Estimates for ideal, clean interfaces

ML-predicted r2SCAN+rVV10 gives a film of tetragonal SrGa₄(103) on tetragonal Mo₂N(001) an interfacial work of separation of 2.34 J/m2. ML-predicted r2SCAN+rVV10 predicts that a film of rhombohedral Ti₅Al₂C₃(0001) on trigonal CaZn₂As₂(10-11) (remark: this method failed a lab check: work of separation) has an interfacial work of separation of 2.26 J/m2. ML-predicted r2SCAN+rVV10 predicts that I4/mmm TiGa3(101) on I4/mmm Ca4As2O(001) (remark: this method failed a lab check: work of separation) has an interfacial work of separation of 1.22 J/m2. ML-predicted r2SCAN+rVV10 gives a film of cubic Al(100) on orthorhombic TiGe₂(111) an interfacial work of separation of 1.73 J/m2. ML-predicted r2SCAN+rVV10 predicts that a film of cubic ScSe(100) on rhombohedral LiPb(01-12) has an interfacial work of separation of 0.57 J/m2. ML-predicted r2SCAN+rVV10 gives a film of cubic SrTl(110) on orthorhombic V₃B₄(001) an interfacial work of separation of 2.25 J/m2. ML-predicted r2SCAN+rVV10 gives a film of monoclinic Pd₇Se₂(001) on cubic Au(111) an interfacial work of separation of 2.08 J/m2. ML-predicted r2SCAN+rVV10 predicts that Pm-3m ScRh3(110) on R-3m SnSb2Te4(0001) (remark: this method failed a lab check: work of separation) has an interfacial work of separation of 2.62 J/m2. ML-predicted r2SCAN+rVV10 predicts that a film of tetragonal SrNb₄O₆(001) on tetragonal CaHI(001) (remark: this method failed a lab check: work of separation) has an interfacial work of separation of 0.66 J/m2. ML-predicted r2SCAN+rVV10 predicts that a film of cubic CaSe(100) on rhombohedral KLaTe₂(10-14) has an interfacial work of separation of 0.39 J/m2. ML-predicted r2SCAN+rVV10 gives a film of orthorhombic TaB(010) on tetragonal PtS(101) (remark: this method failed a lab check: work of separation) an interfacial work of separation of 4.06 J/m2. ML-predicted r2SCAN+rVV10 gives P-62m TaN(11-20) on Pm-3m Sc3InN(100) an interfacial work of separation of 3.33 J/m2. ML-predicted r2SCAN+rVV10 predicts that a film of hexagonal Hf(10-11) on cubic Ag₂MoO₄(111) (remark: this method failed a lab check: work of separation) has an interfacial work of separation of 3.96 J/m2. ML-predicted r2SCAN+rVV10 predicts that a film of rhombohedral PdCoO₂(01-12) on TaN(10-11) (P-62m) has an interfacial work of separation of 2.67 J/m2. ML-predicted r2SCAN+rVV10 gives a film of hexagonal AuSn(10-10) on cubic CrN(100) (remark: this method failed a lab check: work of separation) an interfacial work of separation of 1.07 J/m2. ML-predicted r2SCAN+rVV10 predicts that a film of orthorhombic NiSi(011) on tetragonal Fe₂B(101) has an interfacial work of separation of 4.19 J/m2. ML-predicted r2SCAN+rVV10 predicts that a film of cubic Cr₃Si(100) on cubic NaBr(100) (remark: this method failed a lab check: work of separation) has an interfacial work of separation of 0.65 J/m2. ML-predicted r2SCAN+rVV10 gives a film of cubic PaAs(100) on cubic ScPd₃(100) an interfacial work of separation of 3.29 J/m2. ML-predicted r2SCAN+rVV10 predicts that Pm-3m TmMg(110) on Fm-3m TaN(100) has an interfacial work of separation of 2.73 J/m2. ML-predicted r2SCAN+rVV10 gives a film of monoclinic Pd₅B₂(100) on hexagonal MoC(10-10) an interfacial work of separation of 3.6 J/m2. ML-predicted r2SCAN+rVV10 gives a film of orthorhombic Ga(100) on cubic CaTe(100) (remark: this method failed a lab check: work of separation) an interfacial work of separation of 0.55 J/m2. ML-predicted r2SCAN+rVV10 gives Ce(001) on Sn-ended Zr2SnC(0001) (211 MAX structure) (remark: this method has passed no lab check, and failed one on pairs that react) an interfacial work of separation of 2.92 J/m2. ML-predicted r2SCAN+rVV10 gives P4/nmm BaHCl(001) on I-42m Zr3GeO8(001) an interfacial work of separation of 0.44 J/m2. ML-predicted r2SCAN+rVV10 gives a film of cubic HoTl(110) on orthorhombic SrSi₆N₈(110) (remark: this method failed a lab check: work of separation) an interfacial work of separation of 2.71 J/m2. ML-predicted r2SCAN+rVV10 gives Imm2 Cu2SnTe3(101) on R-3m CaUO4(01-12) (remark: this method failed a lab check: work of separation) an interfacial work of separation of 0.73 J/m2. ML-predicted r2SCAN+rVV10 predicts that the NaTaO₃(010) (orthorhombic perovskite structure)–Ni(111) interface (remark: this method failed a lab check: a work of adhesion's change between two substrates) has an interfacial work of separation of 0.8 J/m2. ML-predicted r2SCAN+rVV10 gives a film of orthorhombic ScSi(111) on cubic Mo₃Si(110) an interfacial work of separation of 3.42 J/m2. ML-predicted r2SCAN+rVV10 predicts that R-3c InF3(10-14) on R-3c InBO3(10-14) has an interfacial work of separation of 2.17 J/m2. ML-predicted r2SCAN+rVV10 predicts that R-3m Bi4Se3(0001) on P-3m1 MgI2(0001) (remark: this method failed a lab check: work of separation) has an interfacial work of separation of 0.25 J/m2. ML-predicted r2SCAN+rVV10 gives a film of orthorhombic PtGe₂(101) on cubic Na₂O(111) (remark: this method failed a lab check: work of separation) an interfacial work of separation of 0.82 J/m2. ML-predicted r2SCAN+rVV10 predicts that a film of cubic CuBr(110) on trigonal Si₃N₄(10-10) has an interfacial work of separation of 1.25 J/m2. ML-predicted r2SCAN+rVV10 gives P6/mmm YSi2(11-20) on P-4m2 Ga2AsP(100) [zincblende (110)] (remark: this method failed a lab check: work of separation) an interfacial work of separation of 0.84 J/m2.